Task: estimate the ML-r2SCAN result for amorphous Mo29Co41B30 (remark: a learned potential made the glass).
Answer: per-atom formation energy -0.01 eV/atom

Q: What does ML-r2SCAN give for amorphous Co44P26Ti30 (remark: a learned potential made the glass)?
A: The per-atom formation energy is -0.59 eV/atom.

Q: What does ML-r2SCAN give for amorphous Mo72Ni14P14 (remark: a learned potential made the glass)?
A: The per-atom formation energy is 0.02 eV/atom.

Q: What does ML-r²SCAN+rVV10 give for amorphous Fe79Ge21 oxide (remark: a learned potential made the glass)?
A: The per-atom formation energy is -1.97 eV/atom.

Q: What does ML-r²SCAN+rVV10 give for a-Zr0.69Sc0.31O1.84 (remark: a learned potential made the glass)?
A: The per-atom formation energy is -3.71 eV/atom.

Q: What does ML-r²SCAN+rVV10 give for amorphous Ta83Hf11Ge6 oxide (remark: a learned potential made the glass)?
A: The per-atom formation energy is -3.02 eV/atom.

Task: estimate the ML-r²SCAN+rVV10 result for amorphous zirconium silicon barium oxynitride (Si/(Zr+Si+Ba) = 0.23, Ba/(Zr+Si+Ba) = 0.18, N/(N+O) = 0.25) (remark: a learned potential made the glass).
Answer: per-atom formation energy -2.93 eV/atom

Q: What does ML-r2SCAN give for W0.69B0.21Si0.1 amorphous alloy (remark: a learned potential made the glass)?
A: The per-atom formation energy is 0.14 eV/atom.

Q: What does ML-r2SCAN give for amorphous Ni55Ta45 (remark: a learned potential made the glass)?
A: The per-atom formation energy is -0.10 eV/atom.

Q: What does ML-r²SCAN+rVV10 give for amorphous silicon phosphorus oxynitride (P/(Si+P) = 0.46, N/(N+O) = 0.24) (remark: a learned potential made the glass)?
A: The per-atom formation energy is -2.20 eV/atom.

Q: What does ML-r²SCAN+rVV10 give for amorphous silicon boron aluminum strontium oxynitride (B/(Si+B+Al+Sr) = 0.13, Al/(Si+B+Al+Sr) = 0.08, Sr/(Si+B+Al+Sr) = 0.08, N/(N+O) = 0.7) (remark: a learned potential made the glass)?
A: The per-atom formation energy is -1.60 eV/atom.

Q: What does ML-r²SCAN+rVV10 give for a-Al0.48Si0.28Zr0.18Ti0.06O1.76 (remark: a learned potential made the glass)?
A: The per-atom formation energy is -3.20 eV/atom.

Task: estimate the ML-r²SCAN+rVV10 result for amorphous silicon aluminum barium oxynitride (Al/(Si+Al+Ba) = 0.35, Ba/(Si+Al+Ba) = 0.2, N/(N+O) = 0.59) (remark: a learned potential made the glass).
Answer: per-atom formation energy -2.00 eV/atom

Q: What does ML-r²SCAN+rVV10 give for amorphous Ta80Fe20 oxynitride with 10% N (remark: a learned potential made the glass)?
A: The per-atom formation energy is -2.73 eV/atom.

Task: estimate the ML-r²SCAN+rVV10 result for a-Te0.84Ge0.12Sb0.04 (remark: a learned potential made the glass).
Answer: per-atom formation energy 0.09 eV/atom

Q: What does ML-r²SCAN+rVV10 give for amorphous boron aluminum oxynitride (Al/(B+Al) = 0.48, N/(N+O) = 0.23) (remark: a learned potential made the glass)?
A: The per-atom formation energy is -2.40 eV/atom.

Q: What does ML-r²SCAN+rVV10 give for amorphous Al66W25La9 oxide (remark: a learned potential made the glass)?
A: The per-atom formation energy is -2.94 eV/atom.

Q: What does ML-r²SCAN+rVV10 give for a-Al0.69Si0.29Ba0.02O1.64 (remark: a learned potential made the glass)?
A: The per-atom formation energy is -3.13 eV/atom.

Task: estimate the ML-r2SCAN result for amorphous Fe81Co10W9 (remark: a learned potential made the glass).
Answer: per-atom formation energy 0.19 eV/atom

Q: What does ML-r²SCAN+rVV10 give for amorphous boron silicon aluminum oxynitride (Si/(B+Si+Al) = 0.29, Al/(B+Si+Al) = 0.23, N/(N+O) = 0.06) (remark: a learned potential made the glass)?
A: The per-atom formation energy is -2.67 eV/atom.

Q: What does ML-r²SCAN+rVV10 give for a-Se0.72Ge0.1Te0.1Sb0.08 (remark: a learned potential made the glass)?
A: The per-atom formation energy is -0.04 eV/atom.

Q: What does ML-r²SCAN+rVV10 give for amorphous Zn54Sn26In20 oxide (remark: a learned potential made the glass)?
A: The per-atom formation energy is -1.67 eV/atom.

Task: estimate the ML-r²SCAN+rVV10 result for a-Si0.5La0.5O1.75 (remark: a learned potential made the glass).
Answer: per-atom formation energy -3.44 eV/atom

Task: estimate the ML-r2SCAN result for amorphous W39Ta28Si21P12 (remark: a learned potential made the glass).
Answer: per-atom formation energy -0.10 eV/atom

Q: What does ML-r²SCAN+rVV10 give for amorphous aluminum hafnium oxynitride (Hf/(Al+Hf) = 0.49, N/(N+O) = 0.5) (remark: a learned potential made the glass)?
A: The per-atom formation energy is -2.45 eV/atom.

Q: What does ML-r²SCAN+rVV10 give for amorphous zirconium silicon hafnium aluminum oxynitride (Si/(Zr+Si+Hf+Al) = 0.29, Hf/(Zr+Si+Hf+Al) = 0.28, Al/(Zr+Si+Hf+Al) = 0.12, N/(N+O) = 0.23) (remark: a learned potential made the glass)?
A: The per-atom formation energy is -2.92 eV/atom.

Q: What does ML-r²SCAN+rVV10 give for amorphous hafnium zirconium oxynitride (Zr/(Hf+Zr) = 0.44, N/(N+O) = 0.5) (remark: a learned potential made the glass)?
A: The per-atom formation energy is -2.67 eV/atom.

Task: estimate the ML-r²SCAN+rVV10 result for a-Sn0.38Si0.36Ga0.26O1.87 (remark: a learned potential made the glass).
Answer: per-atom formation energy -2.20 eV/atom

Task: estimate the ML-r²SCAN+rVV10 result for amorphous silicon-carbon-hydrogen (59 at.% Si, 3 at.% C and 38 at.% H, ρ = 2.000 g/cm³) (remark: a learned potential made the glass).
Answer: per-atom formation energy 0.19 eV/atom

Task: estimate the ML-r2SCAN result for amorphous Mo69N16Zn15 (remark: a learned potential made the glass).
Answer: per-atom formation energy 0.08 eV/atom

Q: What does ML-r²SCAN+rVV10 give for a-B0.77Zr0.23 (ρ = 1.972 g/cm³) (remark: a learned potential made the glass)?
A: The per-atom formation energy is -0.27 eV/atom.

Q: What does ML-r²SCAN+rVV10 give for amorphous Ge39Zn11Se36Te14 (remark: a learned potential made the glass)?
A: The per-atom formation energy is -0.16 eV/atom.